Approximate values from a learned model for possibly hypothetical materials (not calculations):

When a neutral S vacancy defect in RbK₃S₂ (P4̄m2, tetragonal) (in the sulfur-rich limit) is calculated with ML-r2SCAN+rVV10, the formation energy is 4.6 eV.

We ran ML-r2SCAN on the (101̄0) surface of Li₂PtSi (P6₁22, hexagonal) and found that its work function is 3.0 eV.

When TlSr₂(OH)₇ (C2/c, monoclinic) is calculated with ML-r2SCAN, the mean electron effective mass is 0.5 m_e.

When a film of Re(101̄0) on trigonal La₂O₃(0001) is calculated with ML-r2SCAN+rVV10 with HSE06 band edges (remark: this method failed a lab check), the electron barrier is 1.9 eV.